Properties predicted by machine learning for possibly hypothetical materials (not calculations):

When spinel Dy2CdS4(1 1 0) (from the bulk band edges) is calculated with ML-hybrid DFT (HSE06) (remark: 4f levels left out), the ionization energy is 6.30 eV.
When amorphous silicon calcium oxynitride (Si0.63Ca0.37O0.208N0.948) is calculated with ML-DFT (r2SCAN) (remark: a learned potential made the glass), the static dielectric constant is 11.3.
When orthorhombic PdGe (111) on top of trigonal SiO2 (10-10), fit 2 is calculated with ML-r2SCAN+rVV10 (remark: this method failed a lab check), the work of separation is 1.89 J/m².
When Ca2VO3 (calcium vanadium oxide) in P-3m1, trigonal is calculated with ML-r2SCANh (remark: without LO-TO splitting), the top optical phonon is 527 cm-1.
When a vacancy on the Ga sublattice in Li3GaO3 (lithium gallium oxide) in P21/c, monoclinic (in the growth environment that most promotes this defect) is calculated with ML-r2SCAN with HSE06 band edges (remark: further charges may be stable), the formation energy with Fermi level in mid gap is 3.64 eV.
We ran ML-DFT (r2SCAN) on the (01-13) face of Hf5Sb4 (hafnium antimonide) in P-3m1, trigonal and found that its surface energy is 0.93 J/m2.
We ran an ML model of a dielectric-dependent hybrid + SOC on the Sr0.5Pb0.5Zr0.25Hf0.75O3/Sr0.5Ba0.5TiO3 heterojunction (substrate: BaSnO3(001)) (remark: this method failed a lab check) and found that its electron barrier from the first layer into the second is -1.62 eV.
We ran ML-r2SCAN+rVV10 on amorphous Ba53Si47 oxide (remark: a learned potential made the glass) and found that its density is 4.37 g/cm³.
We ran ML-r2SCAN+rVV10 on Fe (110)/1L-WSSe (Se side down) and found that its unrelaxed work of separation is 1.19 J/m².
When tetragonal Cu2ZnSiTe4 (001) on top of tetragonal SnO2 (100), fit 2 is calculated with ML-r2SCAN+rVV10 (remark: this method failed a lab check), the work of separation is 0.53 J/m².
When cubic Y2O3 (110) on top of β-BaCu4S3 (010), fit 2 is calculated with ML-r2SCAN+rVV10 (remark: this method failed a lab check), the work of separation is 1.03 J/m².
When the (001) surface of HfGeO4 in P1 is calculated with ML-DFT (r2SCAN), the ionization energy is 7.86 eV.